Compound & Theory & Remark & Valence offset (film less substrate) [eV] \\
\hline
P4/mmm K2PdCl4(100) on Pm-3m CsCl(110) & ML-r²SCAN+rVV10 with HSE06 band edges & - & 0.54 \\
ScNiSb(100) (F-43m) with a Cu₂CdSnS₄(001) (I-42m) overlayer & ML-r²SCAN+rVV10 with HSE06 band edges & - & -0.95 \\
Al₂O₃(01-12) (R-3c) with a BaS(100) (Fm-3m) overlayer, fit 2 & ML-r²SCAN+rVV10 with HSE06 band edges & - & 2.17 \\
P63mc CdS(10-10) on R-3m KErTe2(10-14) & ML-r²SCAN+rVV10 with HSE06 band edges & 4f levels left out & -1.26 \\
SrNb₂O₆(010) (P2₁/c) with a ZrO₂(001) (P4₂/nmc) overlayer, fit 2 & ML-r²SCAN+rVV10 with HSE06 band edges & - & -0.15 \\
ZnF₂(100) (P4₂/mnm) with an Ac₂O₃(01-11) (P-3m1) overlayer & ML-r²SCAN+rVV10 with HSE06 band edges & - & 2.96 \\
SrWO₄(101) (I4₁/a) with a Sb₂Te₂Se(0001) (R-3m) overlayer & ML-r²SCAN+rVV10 with HSE06 band edges & - & 2.25 \\
C(110) (Fd-3m) with a Sb₂S₃(100) (Pnma) overlayer, fit 2 & ML-r²SCAN+rVV10 with HSE06 band edges & - & 0.60 \\
ZnCN₂(100) (I-42d) with a MgI₂(0001) (P-3m1) overlayer & ML-r²SCAN+rVV10 with HSE06 band edges & - & -0.07 \\
P42/nmc HfO2(100) on Fdd2 PtF4(110) & ML-r²SCAN+rVV10 with HSE06 band edges & - & 0.02 \\
Na₂PtO₂(001) (Immm) with a BiFeO₃(11-20) (R3c) overlayer & ML-r²SCAN+rVV10 with HSE06 band edges & - & -1.31 \\
P-3m1 HfS2(0001) on Immm Na2PtO2(011) & ML-r²SCAN+rVV10 with HSE06 band edges & - & -0.82 \\
Bi₄Si₃O₁₂(100) (I-43d) with a HfO₂(010) (Pbca) overlayer & ML-r²SCAN+rVV10 with HSE06 band edges & - & -0.86 \\
In₂O₃(110) (Ia-3) with a CuInSe₂(110) (I-42d) overlayer & ML-r²SCAN+rVV10 with HSE06 band edges & - & 2.31 \\
KNbO₃(100) (Amm2) with a HfS₂(0001) (P-3m1) overlayer & ML-r²SCAN+rVV10 with HSE06 band edges & - & -0.49 \\
LaAlO₃(0001) (R-3c) with a GaSe(0001) (P-6m2) overlayer, fit 3 & ML-r²SCAN+rVV10 with HSE06 band edges & - & 1.80 \\
BaTiO₃(010) (Amm2) with a MnF₂(100) (P4₂/mnm) overlayer & ML-r²SCAN+rVV10 with HSE06 band edges & - & 0.32 \\
LaFeO₃(100) (Pnma) with a PbSb₂O₆(11-20) (P-31m) overlayer & ML-r²SCAN+rVV10 with HSE06 band edges & - & -0.22 \\
Ag₂GeO₃(010) (P2₁2₁2₁) with a BP(110) (F-43m) overlayer, fit 2 & ML-r²SCAN+rVV10 with HSE06 band edges & - & 0.43 \\
C(111) (Fd-3m) with a GeTe(110) (Fm-3m) overlayer & ML-r²SCAN+rVV10 with HSE06 band edges & - & 1.37 \\
Fm-3m LiCl(100) on P2/c ScTaO4(11-1) & ML-r²SCAN+rVV10 with HSE06 band edges & - & 0.22 \\
Fddd Sc2Te3(001) on Pnma SrCaSi(001) & ML-r²SCAN+rVV10 with HSE06 band edges & - & -0.11 \\
ThCu₂P₂(0001) (P-3m1) with a NaErS₂(10-14) (R-3m) overlayer & ML-r²SCAN+rVV10 with HSE06 band edges & 4f levels left out & -1.70 \\
Ia-3 In2O3(100) on Fd-3m Si(111), fit 2 & ML-r²SCAN+rVV10 with HSE06 band edges & - & -2.35 \\
In₆S₇(001) (P2₁/m) with a RbF(100) (Fm-3m) overlayer & ML-r²SCAN+rVV10 with HSE06 band edges & - & -3.54 \\
F-43m GaAs(110) on Immm Na2PtO2(011) & ML-r²SCAN+rVV10 with HSE06 band edges & - & -0.46 \\
CoAsS(120) (Pca2₁) with a CaS(100) (Fm-3m) overlayer & ML-r²SCAN+rVV10 with HSE06 band edges & - & -0.35 \\
BaCu₂S₂(100) (Pnma) with an Y₂MoO₆(010) (C2/c) overlayer & ML-r²SCAN+rVV10 with HSE06 band edges & - & -2.39 \\
Ag₂SO₄(111) (Fddd) with a ZnTiO₃(0001) (R-3) overlayer & ML-r²SCAN+rVV10 with HSE06 band edges & - & -0.76 \\
R-3m Sr3V2O8(0001) on P63mc GaN(11-20) & ML-r²SCAN+rVV10 with HSE06 band edges & - & -1.96 \\
TiCoSb(110) (F-43m) with a BaSiO₃(001) (P2₁2₁2₁) overlayer, fit 3 & ML-r²SCAN+rVV10 with HSE06 band edges & - & -3.97 \\
P-1 Ca2V2O7(001) on P-3m1 BaMg2As2(0001) & ML-r²SCAN+rVV10 with HSE06 band edges & - & -3.84 \\